Surrogate-model predictions

Calculations on Mg(0001) on TaN(10−11) (ε-TaN structure) with ML-estimated r2SCAN+rVV10 (remark: this method has passed no lab check, and failed one on pairs that react) yield a work of separation of 2.1 J/m².